Estimated by a model fitted to DFT

{"compound": "4H-SiC", "system": "Ga_C-Sc_Si pair", "method": "ML-estimated HSE06", "reaction energy gain for Ga_C(+2) + Sc_Si(0) + h⁺ → Ga_C–Sc_Si(+3) [eV]": 1.63}
{"compound": "monoclinic HfO2", "space_group": "P21/c", "system": "Sr_Hf-Co_i pair", "method": "surrogate HSE06", "binding energy of the complex formed via Sr_Hf(-2) + Co_i(0) → Sr_Hf–Co_i(-2) [eV]": 0.41}
{"compound": "wurtzite GaN", "system": "Li substituting for Ga as a nearest neighbour of one Hf atom in place of a host Ga atom", "method": "ML-estimated HSE06", "complex binding energy with E_F at the valence band's top [eV]": 0.24}
{"compound": "rutile TiO2", "space_group": "P42/mnm", "system": "niobium atom occupying a titanium site next to interstitial carbon", "method": "surrogate HSE06", "energy gain upon Nb_Ti(+1) + C_i(0) → Nb_Ti–C_i(+1) [eV]": 0.2}
{"compound": "diamond-cubic Ge", "space_group": "Fd-3m", "system": "Zn_Ge substitution beside carbon substituting for germanium", "method": "surrogate HSE06", "fixed-charge binding energy (q = -2) [eV]": 0.4}
{"compound": "β-Ga2O3", "system": "Se replacing an O atom beside a Cl atom occupying an O site", "method": "ML-estimated HSE06", "energy lowering upon pairing, Cl_O(+1) + Se_O(+2) → Cl_O–Se_O(+3) [eV]": -0.4}
{"compound": "wurtzite ZnO", "space_group": "P63mc", "system": "complex of one Ga atom in place of a host Zn atom and the Ge-on-Zn substitution at nearest-neighbour separation", "method": "ML-estimated HSE06", "binding energy (positive if they attract) (Ga_Zn(+1) + Ge_Zn(+1) → Ga_Zn–Ge_Zn(+2)) [eV]": -0.53}
{"compound": "InGaZnO4", "space_group": "P2/m", "system": "iron at a gallium site next to scandium substituting for indium, an ordered alloy", "method": "surrogate HSE06", "fixed-charge binding energy (q = 0) [eV]": 0.03}